Mg4SnBi2P2O14 (space group P-1, triclinic) by ML-DFT (r2SCAN) → polaron binding energy for electrons 227 meV
K3Tl2GaBr4F8 (space group Imm2, orthorhombic) by ML-r2SCAN+rVV10 and r2SCAN → total infrared intensity 3401 km/mol